Predictions of a model fitted to DFT for materials that may not exist:

Crystal & Symmetry & System & Theory & Result \\
\hline
tetragonal Fe$_{4}$Pd$_{4}$Pt & I4/mmm, #139 & neutral $\mathrm{v_{Pt}}$ defect, at the Pt-rich extreme & ML-DFT-r2SCAN & change of net moment -0.33 μB \\
rhombohedral AgBRh$_{2}$ & R3m, #160 & - & ML-DFT-r2SCAN & states at Fermi level 0.502 per eV per atom \\